compound; space group; system; functional; remark; result
amorphous Al59Ti27La7In7 oxide; -; -; ML-r2SCAN with HSE06's shift; "a learned potential made the glass; this method failed a lab check"; estimated Tauc gap energy E_T 4.4 eV
amorphous ZrO2–Ti3Bi interface; -; -; ML-r2SCAN meta-GGA; a learned potential made the glass; unrelaxed interfacial separation energy per unit area 2.3 J m-2
calcium hafnium zirconium nitride Ca2HfZrN4; C2/m; (101) surface plane; ML-r2SCAN+rVV10; -; valence band maximum below the vacuum level 3.5 eV
amorphous SiO2/HfO2 gate stack with 50% Ca–50% Sm oxide dipole layer; -; -; ML-r2SCAN meta-GGA; "a learned potential made the glass; this method failed a lab check; the HfO2 is largely crystalline"; V_th shift -0.72 V
Ta2O5; C2/c; F on O's site, in the growth that favours it most; ML-r2SCAN with HSE06 band edges; further charges may be stable; ΔH_f (E_F = E_VBM + E_g/2) -1.4 eV
Hf2B2O7(011) slab; Pnma; from the bulk band edges; ML-HSE06 hybrid DFT; -; valence band maximum below the vacuum level 8.4 eV
lanthanum osmium oxide La5Os2O12; C2/m; Ni on the Os site (NiOs); ML-r2SCAN with HSE06 band edges; further charges may be stable; acceptor ionization energy (0/-1) 0.7 eV
C2/m Al2O3(100) on I4/mmm Bi2O2Te(103); -; -; ML-r2SCAN+rVV10 with HSE06 band edges; -; valence band offset E_v(Al2O3) − E_v(Bi2O2Te) -3.0 eV